Values estimated by a neural network for possibly hypothetical materials

With ML-r²SCAN, we obtain for the (001) surface of HfSc7 [Immm] a specific surface energy of 1.3 J m⁻².
With ML-PBEsol, we obtain for the (0001) facet of HfNbGa₂ [R-3m] a specific surface energy of 1.9 J m⁻².